A fitted model's guesses for materials that may not exist:

[ML-r2SCAN+rVV10] CuAu(101) on rock salt-type CaO(110) (remark: this method failed a lab check): work of separation = 1.38 J/m²
[ML-r2SCAN+rVV10] Ni(001) on anti-rutile-type Ti2N(101) (remark: this method failed a lab check): work of separation = 3.88 J/m²
[ML-r2SCAN+rVV10] La(001) on Al-terminated 211 MAX-type Ti2AlC(0001) (remark: this method failed a lab check): work of separation = 2.17 J/m²
[ML-r2SCAN+rVV10] Rh(111) on niobium monoxide-type NbO(110) (remark: this method failed a lab check): work of separation = 3.95 J/m²
[ML-r2SCAN+rVV10] Ir(111) on rock salt-type VC(001) (remark: this method failed a lab check): work of separation = 3.33 J/m²
[ML-r2SCAN+rVV10] Sb(0001) on rock salt-type KBr(001) (remark: this method failed a lab check): work of separation = 0.20 J/m²
[ML-r2SCAN+rVV10] Co(0001) on Si-terminated FeSi-type CoSi(111) (remark: this method failed a lab check): work of separation = 3.82 J/m²
[ML-r2SCAN+rVV10] Ni(001) on TiSi2(010) (C49 type) (remark: this method failed a lab check): work of separation = 4.44 J/m²
[ML-r2SCAN+rVV10] Pb(001) on Al-terminated aluminium diboride-type AlB2(0001) (remark: this method failed a lab check): work of separation = 1.02 J/m²
[ML-r2SCAN+rVV10] Os(0001) on AlN(10−10) (wurtzite structure) (remark: this method failed a lab check): work of separation = 2.70 J/m²
[ML-r2SCAN+rVV10] Pd(111) on wurtzite-type GaN(10−10) (remark: this method failed a lab check): work of separation = 2.38 J/m²
[ML-r2SCAN+rVV10] K(110) on SiO2(0001) (quartz type) (remark: this method failed a lab check): work of separation = 0.19 J/m²
[ML-r2SCAN+rVV10] Cd(0001) on C49-type HfSi2(111) (remark: this method failed a lab check): work of separation = 1.18 J/m²
[ML-r2SCAN+rVV10] Pt(001) on orthorhombic perovskite-type YAlO3(010) (remark: this method failed a lab check): work of separation = 2.03 J/m²
[ML-r2SCAN+rVV10] Ag(001) on BN(0001) (layered boron nitride type) (remark: this method failed a lab check): work of separation = 0.43 J/m²
[ML-r2SCAN+rVV10] Mg(0001) on LaInO3(010) (orthorhombic perovskite structure) (remark: this method failed a lab check): work of separation = 2.71 J/m²
[ML-r2SCAN+rVV10] Rh(001) on rock salt-type LiF(001) (remark: this method failed a lab check): work of separation = 0.46 J/m²
[ML-r2SCAN+rVV10] Os(0001) on SrF2(111) (fluorite structure) (remark: this method failed a lab check): work of separation = 0.55 J/m²
[ML-r2SCAN+rVV10] Re(0001) on MoB2(10−14) (rhombohedral MoB2 structure) (remark: this method failed a lab check): work of separation = 4.45 J/m²
[ML-r2SCAN+rVV10] Sc(0001) on rock salt-type HfN(110) (remark: this method failed a lab check): work of separation = 4.04 J/m²
[ML-r2SCAN+rVV10] Fe(110) on ZrO2(−111) (baddeleyite type) (remark: this method failed a lab check): work of separation = 1.69 J/m²
[ML-r2SCAN+rVV10] Au(111) on rutile-type MgF2(100) (remark: this method failed a lab check): work of separation = 0.29 J/m²
[ML-r2SCAN+rVV10] Pb(111) on Li-terminated γ-LiAlO2-type LiAlO2(101) (remark: this method failed a lab check): work of separation = 0.38 J/m²
[ML-r2SCAN+rVV10] Cu(001) on Hf-terminated orthorhombic perovskite-type SrHfO3(010) (remark: this method failed a lab check): work of separation = 1.29 J/m²
[ML-r2SCAN+rVV10] AgMg(110) on C40-type TaSi2(0001) (remark: this method failed a lab check): work of separation = 2.38 J/m²
[ML-r2SCAN+rVV10] Sn(100) on rutile-type SnO2(101) (remark: this method failed a lab check): work of separation = 1.25 J/m²
[ML-r2SCAN+rVV10] In(101) on thortveitite-type Sc2Si2O7(111) (remark: this method failed a lab check): work of separation = 0.43 J/m²
[ML-r2SCAN+rVV10] Ag(111) on Sn-terminated orthorhombic perovskite-type CaSnO3(010) (remark: this method failed a lab check): work of separation = 1.21 J/m²
[ML-r2SCAN+rVV10] Pd(111) on zircon-type HfSiO4(101) (remark: this method failed a lab check): work of separation = 1.32 J/m²
[ML-r2SCAN+rVV10] Sb(0001) on Sn-terminated 211 MAX-type Zr2SnC(0001) (remark: this method failed a lab check): work of separation = 0.79 J/m²
[ML-r2SCAN+rVV10] Ir(111) on TaN-terminated ε-Fe2N-type Ta2N(10−11) (remark: this method failed a lab check): work of separation = 3.78 J/m²
[ML-r2SCAN+rVV10] Cu(111) on Ga2O3(0001) (corundum type) (remark: this method failed a lab check): work of separation = 1.25 J/m²